Surrogate-model predictions

## silicon, Ba on the Si site paired with a Si vacancy carrying total charge +2
surrogate r2SCAN results
migration barrier: 2.46 eV

## SiC (P63mc), interstitial Zr atom with charge +2, 4H
ML-predicted r2SCAN results
long-range migration barrier: 2.52 eV

## bixbyite Y2O3, +1 state of the P_O–V_O complex
estimated HSE06 results
migration energy: 1.97 eV

## YF3 (Pnma), +3 state of diffusing Ga interstitials, orthorhombic
estimated r2SCAN results
long-range migration barrier: 1.66 eV